Compound	Space group	Method	ρ(300 K) [μΩ-cm]
Ni2ZnC	P63/mmc, No. 194	ML-r2SCAN	22.3
BaCd11	I41/amd, No. 141	ML-PBEsol	25.8
Zr3Ti3FeRuN4	P63/mmc, No. 194	ML-PBEsol	65
LuTi2PdZn2	Cmmm, No. 65	ML-PBEsol	63
Al8Zn6Cu2Ni13Os3	Fm-3m, No. 225	ML-PBEsol+SOC	22.9
Ca2La3Ta10B30	P2/m, No. 10	ML-r2SCAN	18.5
YScFe6Cu2Ge5	P-3m1, No. 164	ML-r2SCAN	65
HfVN2	I4/mmm, No. 139	ML-r2SCAN	47
NiGa9	P4/mmm, No. 123	ML-r2SCAN	12.9
La2AuSn3	Fmmm, No. 69	ML-r2SCAN	81
MoAlNb	P3212, No. 153	ML-r2SCAN	60
Nb2Cu2B	C2/c, No. 15	ML-r2SCAN	44.8
Y6Mn2Ga	Immm, No. 71	ML-r2SCAN	199
Hf2C	Cmcm, No. 63	ML-PBEsol	26.9
Y5Th2Si3Te2Se5	C2/m, No. 12	ML-PBEsol	40.3
La5Mg16Sn35	Cmcm	ML-r2SCAN	77
ZrW2Te	Cmmm	ML-r2SCAN	27.7
Sr8Ga3Bi9Sb3Pt6	R-3	ML-r2SCAN	99
LaInSi	P63mc, No. 186	ML-r2SCAN	50
NbW3	Fm-3m	ML-PBEsol+SOC	4.7
LaFe2PN	Cmcm, No. 63	ML-PBEsol+SOC	96
Bi4As3Te	Pm, No. 6	ML-r2SCAN	67
Sc8Si	I4/mmm	ML-r2SCAN	125
Al9Ga12Ni3Sn	P2/m	ML-r2SCAN	20.9
Ba2ZrSi2Ge	Ibam	ML-r2SCAN	94
Cu2Sn2O5	P4/mmm, No. 123	ML-r2SCAN	49
gallium(I) sulfide (Ga2S)	P-3m1, No. 164	ML-PBEsol+SOC	27.6
Y2Co3Ni3	Pm-3m, No. 221	ML-PBEsol+SOC	27.2
uranium monobismuthide (UBi)	P4/mmm, No. 123	ML-PBEsol+SOC	48
GdAu2Si2	I4/mmm, No. 139	ML-PBEsol	19.9
MgHfB4	Immm, No. 71	ML-r2SCAN	9.8
LaGa	P212121, No. 19	ML-r2SCAN	158